ML-r²SCAN+rVV10 gives bilayer ZrSe (remark: this method failed a lab check) an ideal work of separation of 0.48 J/m^2.

ML-r²SCAN+rVV10 with HSE06 band edges gives Pa-3 MgTe2(100) on Pna21 ZnSiN2(010) a valence band offset ΔE$_v$ (positive if lower in ZnSiN$_2$) of 2.1 eV.